Estimates, from a fitted model

For each compound: ML-estimated band gap [electron-volts]; ML-estimated thermal conductivity [W/(m K)]
GePb2S3 1.3 0.57
K6MnFeGe6Se17 1.7 0.85
orthorhombic PPdS0.94Se0.06 (space group #60) 1.3 4.21
Zn0.33Mn0.67WO4 2.9 2.39
RbSi0.99Ge0.01S3 3.2 1.12
MgCr0.81Rh1.19O4 2.1 7.5
CsErHgSe3 2.5 0.58
CsAsSe8S2 1.8 0.57
K3Nb4AgO12 3.0 1.71
rhombohedral Bi1.9Sb0.1Te3 (space group #166) 0.18 1.32
Ba2Ti4O9F2 3.2 2.06
InCuSiSe4 1.9 1.62
Sr1.92Li0.08Si 1.1 0.98
Cs2MoF6 2.4 1.38
Mg0.04TePb0.96 0.36 1.73
V2W2O9 (space group Fdd2) 1.6 3.94
Ti0.8Ge0.2O2 3.1 4.06
Li2Ge0.75Hf0.25PbS4 2.3 0.81
BeS0.15Se0.85 3.9 27.5
Rb4Al4P19 1.8 2.34
Cd0.95Cu0.05Cl2 4.6 1.52
SnS1.93Se0.07 2.1 3.51
RbCaCeAs2O8 3.1 2.01
Sr4.7Ca0.3Bi3 0.50 0.76